Machine-learning estimates (not calculations):

* Cr$_{5}$Ga$_{3}$Cu$_{30}$Rh$_{2}$ (space group C2): ML-r2SCAN energy of formation 0.00 eV per atom
* a-TaGePbTiO$_{x}$ (Ta:Ge:Pb:Ti = 62:20:10:8): ML-r2SCAN (remark: a learned potential made the glass) static dielectric constant 16.6